According to ML-r2SCAN+rVV10 with HSE06 band edges, TmTl(111)/MgGeAs$_{2}$(100) (remark: this method failed a lab check; 4f levels left out) has an n-type Schottky barrier of 0.63 eV.